Surrogate-model predictions

The (Al_Hf–Na_Hf) defect complex in baddeleyite-type HfO2 was studied in ML-hybrid DFT (HSE06) (remark: shallow levels aren't counted), where its (1-/2-) CTL above the VBM equals 1.17 eV. Within estimated hybrid DFT (HSE06), Mn on Ga's site next to Mo on Ga's site in β-Ga2O3 (C2/m) is found to have an association energy for Mn_Ga′ + Mo_Ga× -> (Mn_Ga–Mo_Ga)′ (> 0 is attractive) of 0.13 eV. The (Ga_Ge–La_Ge) defect complex in hexagonal GeO2 was studied in ML-hybrid DFT (HSE06), where its association energy for Fermi level at the host's own trapped hole's level (> 0 is attractive) equals 0.51 eV. The (Sn_Sc–Mn_i) defect complex in cubic Sc2O3 was studied in ML-estimated hybrid DFT (HSE06) (remark: shallow levels aren't counted), where its (2+/1+) CTL above the VBM equals 3.54 eV.